At the ML-HSE06+SOC level, In0.25Al0.125Ga0.625N/Al0.1875Ga0.8125N on GaN(0001) (remark: this method failed a lab check) shows an electron barrier from the first layer into the second of 0.73 eV. At the ML-HSE06+SOC level, In0.6875Ga0.3125As0.25P0.75/In0.3125Al0.6875As on InP(001) (remark: this method failed a lab check) shows an electron barrier from the first layer into the second of 0.55 eV. At the ML-HSE06+SOC level, the AlSb0.9375As0.0625/In0.875Al0.125As0.5Sb0.5 heterojunction, (001) orientation, at the in-plane lattice constant of CdS0.3125Te0.6875 (remark: this method failed a lab check) shows an electron barrier from the first layer into the second of -0.98 eV. At the ML-HSE06+SOC level, InAs/GaAs0.625Sb0.375 on GaSb(001) (remark: this method failed a lab check) shows an electron barrier from the first layer into the second of 0.34 eV. At the ML-HSE06+SOC level, the Al0.5625Ga0.4375As0.6875P0.3125/InP heterojunction, (001) orientation, at the in-plane lattice constant of InP (remark: this method failed a lab check) shows an electron barrier from the first layer into the second of -0.28 eV. At the ML-HSE06+SOC level, GaAs0.5Sb0.5/In0.1875Ga0.8125As0.25Sb0.75 on InP(110) (remark: this method failed a lab check) shows an electron barrier from the first layer into the second of 0.12 eV. According to ML-HSE06+SOC, In0.125Ga0.875As/Al0.625Ga0.375As on AlP(001) (remark: this method failed a lab check) has an electron barrier from the first layer into the second of -0.02 eV. At the ML-HSE06+SOC level, the Ge0.53125Si0.46875/Si0.71875Ge0.25Sn0.03125 heterojunction, (110) orientation, at the in-plane lattice constant of GaAs (remark: this method failed a lab check) shows an electron barrier from the first layer into the second of -0.14 eV.